Estimates for ideal, clean interfaces

hexagonal CdSe(0001)A/hexagonal WSe2(0001) interface by ML-estimated r²SCAN+rVV10 -> separation work 0.25 J m-2
tetragonal Gd2BiO2(101)/rhombohedral HgIn(10-14) interface by ML-estimated r²SCAN+rVV10 -> separation work 1.01 J m-2
Fm-3m Pt(100) on Fm-3m Li2Te(111) by ML-estimated r²SCAN+rVV10 (remark: this method failed a lab check: work of separation) -> separation work 1.52 J m-2
hexagonal Ti(10-10)/orthorhombic Ag3Sn(021) interface by ML-estimated r²SCAN+rVV10 -> separation work 3.3 J m-2
tetragonal MoSi2(001)/orthorhombic GeF2(011) interface by ML-estimated r²SCAN+rVV10 (remark: this method failed a lab check: work of separation) -> separation work 0.97 J m-2
Mo(110) on LiTaO3(11−20) (lithium niobate structure) by ML-estimated r²SCAN+rVV10 (remark: this method failed a lab check: a work of adhesion's change between two substrates) -> ideal work of separation (W_sep) 2.1 J m-2
hexagonal Cr2AlC(10-10)/tetragonal Sn(110) interface by ML-estimated r²SCAN+rVV10 -> separation work 1.72 J m-2
tetragonal CrO2(101)/rhombohedral LiPb(01-12) interface by ML-estimated r²SCAN+rVV10 -> separation work 2.03 J m-2
cubic LiTl(100)/orthorhombic BaGeO3(001) interface by ML-estimated r²SCAN+rVV10 (remark: this method failed a lab check: work of separation) -> separation work 0.87 J m-2
cubic ZrMo2(110)/orthorhombic YScO3(100) interface by ML-estimated r²SCAN+rVV10 (remark: this method failed a lab check: work of separation) -> separation work 2.39 J m-2
hexagonal Ti(0001)/cubic InP(100) interface by ML-estimated r²SCAN+rVV10 (remark: this method failed a lab check: work of separation) -> separation work 3.5 J m-2
Pm-3m LuMg(100) on P63/mmc Hf(10-11) by ML-estimated r²SCAN+rVV10 -> separation work 2.74 J m-2
P41212 Ti5Si4(001) on P21/c Pt5Se4(001) by ML-estimated r²SCAN+rVV10 -> separation work 2.61 J m-2
hexagonal HfB2(0001)/rhombohedral NiCl2(0001) interface by ML-estimated r²SCAN+rVV10 (remark: this method failed a lab check: work of separation) -> separation work 0.57 J m-2
tetragonal Ti5Si4(001)/orthorhombic KAs(001) interface by ML-estimated r²SCAN+rVV10 (remark: this method failed a lab check: work of separation) -> separation work 1.09 J m-2
cubic NiAl(110)/orthorhombic CoGe2(111) interface by ML-estimated r²SCAN+rVV10 -> separation work 2.35 J m-2
Pnma CaTiO3(100) on Fddd InOF(101) by ML-estimated r²SCAN+rVV10 -> separation work 1.41 J m-2
orthorhombic Ba3GeO(010)/tetragonal BaWO4(112) interface by ML-estimated r²SCAN+rVV10 -> separation work 0.93 J m-2
hexagonal ThNi2(10-10)/orthorhombic NiSb2(110) interface by ML-estimated r²SCAN+rVV10 -> separation work 3.67 J m-2
cubic Ge(110)/orthorhombic ZnGeN2(010) interface by ML-estimated r²SCAN+rVV10 -> separation work 2.06 J m-2
C2/m Nb6C5(110) on Fm-3m NdSe(100) by ML-estimated r²SCAN+rVV10 -> separation work 2.03 J m-2
cubic KMgF3(100)/tetragonal K2UO4(001) interface by ML-estimated r²SCAN+rVV10 -> separation work 0.46 J m-2
orthorhombic BaNb2O6(010)/monoclinic HfSe3(001) interface by ML-estimated r²SCAN+rVV10 -> separation work 0.27 J m-2
cubic HfW2(100)/tetragonal TaAs(001) interface by ML-estimated r²SCAN+rVV10 -> separation work 4.88 J m-2